Mn2Cr3OF9 [P42/mmc] by ML-r2SCAN+U -> hole mass 10.8 m_0
NiInTiF6 (nickel indium titanium fluoride) [C2/c, monoclinic] by ML-r2SCAN+U -> hole mass 12.1 m_0
ZnIn2Se2S2 [C2, monoclinic] by ML-r2SCAN+rVV10 -> hole mass 0.64 m_0
C13H13F3N2O4S [P-1, triclinic] by ML-r2SCAN+rVV10 -> hole mass 13.0 m_0
HgNpSnCl6 (mercury neptunium tin chloride) [I4/mmm, tetragonal] by ML-r2SCAN+rVV10 -> hole mass 1.21 m_0
CsLiCeSe3 [P21/m] by ML-r2SCAN+rVV10 -> hole mass 3.5 m_0
FeSbAu2Se4 [Pnma, orthorhombic], carriers: holes by ML-HSE06 with spin-orbit coupling where it matters, averaged at 300 K, over all directions -> direction-averaged hole mass from HSE06 1.07 m_0
K2Y3BO4N2 [R-3m, rhombohedral] by ML-r²SCAN -> hole mass 2.43 m_0
KBiF4 (potassium bismuth fluoride) [Pnma, orthorhombic] by ML-r²SCAN -> hole mass 5.1 m_0
Mg6Np3Tl3Au3Se2S13 [P-1, triclinic] by ML-r²SCAN -> hole mass 2.30 m_0
InI2Cl [C2, monoclinic] by ML-r2SCAN+rVV10 -> hole mass 1.40 m_0
RbYSe2 (rubidium yttrium selenide) [P6_3/mmc, hexagonal] by ML-r²SCAN -> hole mass 0.83 m_0
MgPt3O6 [Cmmm] by ML-r²SCAN -> hole mass 0.74 m_0
K6Sr2LiZn17P15 [Cc, monoclinic] by ML-r²SCAN -> hole mass 0.75 m_0
K2TiCuSbAsSe8 [Fddd] by ML-r2SCAN+rVV10 -> hole mass 2.36 m_0
RbRaVS4 [P21/m] by ML-r2SCAN+rVV10 -> hole mass 1.48 m_0
Ag2TcBr6 (silver technetium bromide) [P-31m, trigonal] by ML-r2SCAN+rVV10 -> hole mass 1.65 m_0
SrAl12O19 (strontium dodecaaluminate) [P6_3mc, hexagonal] by ML-r²SCAN -> hole mass 2.90 m_0
Zn2RaS3 (zinc radium sulfide) [Cm, monoclinic] by ML-r2SCAN+rVV10 -> hole mass 1.03 m_0
K2CoTi2Te6 (potassium cobalt titanium telluride) [C2/m, monoclinic] by ML-r²SCAN -> hole mass 0.58 m_0
GaTiTaO6 (gallium titanium tantalum oxide) [P-31c, trigonal] by ML-r²SCAN -> hole mass 2.09 m_0
ordered CaTe0.2S0.8 [C2/m, monoclinic] by ML-r2SCAN+rVV10 -> hole mass 0.71 m_0
NiSnF6 (nickel tin fluoride) [P-42_1m, tetragonal] by ML-r2SCAN+U -> hole mass 18.1 m_0
Ta2PdSe3I6O25 [P6_3, hexagonal] by ML-r2SCAN+rVV10 -> hole mass 16.8 m_0